Estimated by a model fitted to DFT

ML-predicted r2SCAN+rVV10 predicts that monoclinic Ti8Se3(20-1) on top of α-Pt2Si(112) has an ideal work of separation of 4.34 J/m².

ML-predicted r2SCAN+rVV10 gives cubic calcium oxide (100) on top of cubic lithium antimonide (110) an ideal work of separation of 0.6 J/m².

ML-predicted r2SCAN+rVV10 gives fcc platinum(111) on top of rhombohedral titanium(III) oxide (01-12) an ideal work of separation of 3.1 J/m².

ML-predicted r2SCAN+rVV10 gives rock-salt thorium monophosphide (100) on top of tetragonal zinc silicon arsenide (101) (remark: this method failed a lab check: work of separation) an ideal work of separation of 0.82 J/m².

ML-predicted r2SCAN+rVV10 predicts that rhombohedral Ti5Al2C3(0001) on top of cubic Sc3InN(111) has an ideal work of separation of 4.04 J/m².

ML-predicted r2SCAN+rVV10 predicts that rhombohedral PdCoO2(01-15) on top of cubic titanium carbide (100) has an ideal work of separation of 1.94 J/m².

ML-predicted r2SCAN+rVV10 predicts that orthorhombic cobalt monoboride (210) on top of tetragonal niobium arsenide (001) has an ideal work of separation of 4.6 J/m².

ML-predicted r2SCAN+rVV10 gives P63/mmc Nb2AlC(0001) on Pm-3m ZrIr3(111) an ideal work of separation of 5.45 J/m².